Surrogate-model predictions for real and hypothetical materials (not first-principles results):

ML-DFT-r2SCAN run on Mg29Al16In14Ni (space group I4mm) finished: states at the Fermi level = 0.334 per eV per atom
ML-DFT-HSE06 run on Sr3Ni3O8 (space group R-3c) finished: estimated least direct gap = 2.52 eV